Predictions of a model fitted to DFT.

- amorphous (ZrO2)0.587(Al2O3)0.28(Y2O3)0.053(HfO2)0.08: ML-r2SCAN (remark: a learned potential made the glass) static dielectric constant 16.9